Calculated results with some random noise added

MgO in Fm-3m, V<sub>O</sub>–Ga<sub>Mg</sub> center / approximate DFT-HSE06 / transition level below conduction band (+1/0) 1.33 eV
rutile SnO<sub>2</sub> in P4<sub>2</sub>/mnm, Zn<sub>Sn</sub>–Sb<sub>Sn</sub> center / approximate DFT-HSE06 / transition level below conduction band (+2/+1) 2.41 eV
ferroelectric orthorhombic HfO<sub>2</sub>, Zr<sub>Hf</sub>–La<sub>Hf</sub> center / approximate DFT-HSE06 (remark: the host may rearrange around La_Hf–Zr_Hf(+1); the host may rearrange around La_Hf–Zr_Hf(+2)) / transition level below conduction band (+2/+1) 5.47 eV
monoclinic ZrO<sub>2</sub>, Ca<sub>Zr</sub>–C<sub>O</sub> center / approximate DFT-HSE06 (remark: the host may rearrange around C_O–Ca_Zr(+2); the host may rearrange around C_O–Ca_Zr(+1)) / transition level below conduction band (+2/+1) 2.4 eV
A-type La<sub>2</sub>O<sub>3</sub>, C<sub>La</sub> defect / approximate DFT-HSE06 (remark: C_La(-3) can rearrange into a lower defect; C_La can rearrange into a lower defect; the host may rearrange around C_La(-3)) / transition level below conduction band (+1/-3) 1.65 eV
ZnGaInO<sub>4</sub> in P2/m, V<sub>In</sub>–Sn<sub>Ga</sub> center, compositionally ordered alloy / approximate DFT-HSE06 (remark: Sn_Ga–v_In(-1) can rearrange into a lower defect; Sn_Ga–v_In(-2) can rearrange into a lower defect; Sn_Ga–v_In can rearrange into a lower defect) / transition level below conduction band (-1/-2) 2.22 eV